ML-r²SCAN predicts that UPtSi [Imm2] (remark: probably metallic, and in good metals electrons carry most of the heat) has a minimum lattice thermal conductivity of 0.648 W/(m K).